Please note that all values here are machine-learned estimates of the indicated method's results, not actual calculations or measurements. Some random noise has been added.

Next is CuAu(101) deposited over 9.3 atoms of F per square nanometre on rhombohedral perovskite-type LaAlO3(10-10) (remark: this method failed a lab check: a work of adhesion's change between two substrates), where estimated r2SCAN+rVV10 puts the work of adhesion (energy per area to part the interface into relaxed surfaces, leaving the impurity where the energy is lower) at 1.9 J/m².
Property: relaxed work of separation; system: the Sr(001)/rock salt-type TiC(001) boundary decorated with 7.1e14 O atoms per square centimetre (remark: this method has passed no lab check, and failed one on pairs that react); estimated r2SCAN+rVV10 value: about 0.3 J/m².
What does estimated r2SCAN+rVV10 give for the work of adhesion (energy per area to part the interface into relaxed surfaces, leaving the impurity where the energy is lower) of an overlayer of Na(110) on fluorite-type SrF2(111) with O at 0.83 monolayer coverage at the buried interface (remark: this method failed a lab check: a work of adhesion's change between two substrates)? 0.6 J/m2.
Next is the interface between Fe(110) and Pt-ended PtCoO2(0001) (delafossite structure) containing 4.4e14 S atoms per square centimetre (remark: not checked against measurements), where estimated r2SCAN puts the separation energy per unit area (after relaxation, impurity kept on the side that minimizes the energy) at 3.18 J/m².
Going by estimated r2SCAN, the impurity-modified work of separation for Ni(001) bonded to rock salt-type LiF(110) with 6.7 H atoms per square nanometre in between (remark: not checked against measurements) should be 0.37 J/m².
Here the relaxed adhesion energy (work per area to split the interface, minimized over which surface keeps the impurity) for the Pb(001)-on-Si-ended A15-type Mo3Si(110) interface carrying a sheet density of 1.3e15 Cl atoms per cm² (remark: this method has passed no lab check, and failed one on pairs that react) is given by estimated r2SCAN+rVV10 as 1.32 J/m².
System: the Tl(0001)-on-ζ-Fe2N-type W2C(111) interface carrying 12.2 atoms/nm² of Cl (remark: this method has passed no lab check, and failed one on pairs that react); functional: estimated r2SCAN+rVV10; relaxed separation energy per unit area: 1.3 J/m².
Estimated r2SCAN+rVV10 interfacial work of separation (both surfaces relaxed, impurity retained by the one that binds it more strongly) for Ca(111) in contact with Al-ended Ti2AlC(0001) (211 MAX structure) across an interface containing a sheet density of 6.2e14 P atoms per cm² (remark: this method has passed no lab check, and failed one on pairs that react): about 1.7 J/m2.
Here the relaxed work of separation (impurity left on the energetically preferred surface) for Ag(111) deposited over 13.7 O atoms per square nanometre on W-ended WC(0001) (tungsten carbide structure) (remark: not checked against measurements) is given by estimated r2SCAN as 0.4 J/m2.
The estimated r2SCAN functional places the relaxed interfacial work of separation for the NiAl(110)/fluorite-type CoSi2(111) junction incorporating 5.1 atoms of O per square nanometre (remark: not checked against measurements) at 1.5 J/m².
The estimated r2SCAN+rVV10 value of the relaxed separation work (lower of the values for leaving the impurity on the film or on the substrate) for the Al(111)/B-ended TaB2(0001) (aluminium diboride structure) interface with S at an areal density of 1.7 nm^-2 (remark: this method has passed no lab check, and failed one on pairs that react) is 1.2 J/m².
For the Cu3Au(111)/Co2Si-type Ni2Si(101) interface with 12.7 atoms of B per square nanometre (remark: this method has passed no lab check, and failed one on pairs that react), the interfacial work of separation (both surfaces relaxed, impurity retained by the one that binds it more strongly) at the estimated r2SCAN+rVV10 level of theory is about 2.45 J/m².
Evaluating the relaxed separation work (lower of the values for leaving the impurity on the film or on the substrate) for the Au(111)/Ti-ended aluminium diboride-type TiB2(0001) boundary decorated with 3/4 ML of Mg (remark: this method has passed no lab check, and failed one on pairs that react) with estimated r2SCAN+rVV10 gives 3.3 J/m².
Evaluating the separation energy per unit area (after relaxation, impurity kept on the side that minimizes the energy) for Cu(001) on rock salt-type ZrN(001) with a sheet density of 6.0e14 F atoms per cm² where the two meet (remark: not checked against measurements) with estimated r2SCAN gives 0.3 J/m².
The table lists the estimated r2SCAN+rVV10 impurity-modified work of separation for the Os(0001)/B-type pentoxide-type Nb2O5(111) stack with 7.9 Cl atoms per square nanometre between the layers (remark: this method failed a lab check: a work of adhesion's change between two substrates) as about 0.43 J/m².
